| crystal | functional | remark | EWF [eV] |
|---|---|---|---|
| ReTc/a-HfO2 interface | ML-r²SCAN | a learned potential made the glass; this method failed a lab check | 4.1 |
| crystalline IrNb/a-Al2O3 interface | ML-r²SCAN | a learned potential made the glass; this method failed a lab check | 4.4 |
| crystalline Zr3BeC4/a-HfO2 interface, with 2 interfacial O atoms per nm² | ML-r²SCAN | a learned potential made the glass; this method failed a lab check | 3.5 |
| Zn3Nb/a-HfO2 interface | ML-r²SCAN | a learned potential made the glass; this method failed a lab check | 3.8 |
| crystalline TiN on amorphous Al2O3 | ML-r²SCAN | a learned potential made the glass; this method failed a lab check | 3.4 |
| crystalline Hf3ScN4/a-HfO2 interface, with 4.5 interfacial O atoms per nm² | ML-r²SCAN | a learned potential made the glass; this method failed a lab check | 3.9 |
| crystalline AuBe on amorphous HfO2 with 2 O/nm² between them | ML-r²SCAN | a learned potential made the glass; this method failed a lab check | 4.2 |
| Re on amorphous HfO2 with 4.5 O/nm² between them | ML-r²SCAN | a learned potential made the glass; this method failed a lab check | 4.5 |
| Os3Au/a-ZrO2 interface | ML-r²SCAN | a learned potential made the glass; this method failed a lab check | 4.6 |
| CdTi/a-SiO2 interface | ML-r²SCAN | a learned potential made the glass; this method failed a lab check | 3.7 |
| Ir3Sc/a-Al2O3 interface, with 7 interfacial O atoms per nm² | ML-r²SCAN | a learned potential made the glass; this method failed a lab check | 5.0 |
| crystalline Ti on amorphous HfSiO4 | ML-r²SCAN | a learned potential made the glass; this method failed a lab check | 3.9 |